Output of a DFT surrogate for materials that may not exist (not simulated directly)

1. a-HfO2 with a Sr3Be metal gate: ML-r2SCAN (remark: a learned potential made the glass; this method failed a lab check) effective work function 3.24 eV
2. a-Al2O3 with a crystalline IrSi metal gate, interfacial oxygen 7 nm⁻²: ML-r2SCAN (remark: a learned potential made the glass; this method failed a lab check) effective work function 5.07 eV
3. crystalline NbTaN2 on amorphous HfSiO4 with 7 O/nm² between them: ML-r2SCAN (remark: a learned potential made the glass; this method failed a lab check) effective work function 5.73 eV
4. a-Al2O3 with a Ti3Cd metal gate: ML-r2SCAN (remark: a learned potential made the glass; this method failed a lab check) effective work function 3.73 eV